Approximate values: calculated results with some random noise added.

For Sn substituting for Al or In at the In0.5Al0.5As/InP(001) interface (1.43×10¹⁴ per cm²), the approximate DFT (r2SCAN) E_rel (replacing In, InP atomic layer 3, ref. main interface site) is 0.12 eV.
What does approximate DFT (r2SCAN) give for the work of adhesion Wad for rigid separation of SiO2 with a GaW metal gate (remark: a learned potential made the glass)? about 0.25 J m-2.
We report the approximate DFT (r2SCAN) barrier to migration along the (0 0 1) plane for vacancy-assisted diffusion of substitutional Ge on Ti sites in hcp titanium as about 1.0 eV.
Result for BL HfNBr, approximate r²SCAN+rVV10 level, work of separation W_sep: about 0.46 J m-2.
System: the Zn–Mg complex (ZnAl–MgAl) in alpha-aluminum(III) oxide (R-3c, No. 167); functional: approximate PBE0; association energy for Mg_{Al}′ + Zn_{Al}′ → (Mg_{Al}-Zn_{Al})′′ (positive = bound): about -0.65 eV.
The interfacial segregation energy relative to bulk GaN that approximate hybrid DFT (HSE06) assigns to the In0.25Ga0.75N/GaN(0001) heterojunction with an interfacial Cu interstitial (2.85×10¹⁴ per cm²) is about -0.39 eV.
Result for the O–F complex (O_{i}–F_{i}) in zinc blende Si0.5Ge0.5 (F-43m, No. 216, an ordered alloy), approximate hybrid DFT (HSE06) level, metastable (+/0) charge transition level below the CBM: about 0.04 eV.
Turning to the F–C complex (FO–CO) in polar orthorhombic hafnium(IV) oxide (Pca2_1, No. 29), the approximate DFT (r2SCAN) (+/-) charge transition level above the VBM amounts to about 2.5 eV.
Within approximate hybrid DFT (HSE06), the association energy for neutral pair from neutral constituents (positive = bound) for Mg on In's site next to a vacancy of In in bixbyite In2O3 (Ia-3) comes to 0.9 eV.
The approximate r²SCAN+rVV10 with HSE06 band edges functional places the hole barrier from Bi2TeO5 into Rb2Se for Bi2TeO5(100) [Aem2] on a Rb2Se(110) [Fm-3m] substrate at -0.85 eV.
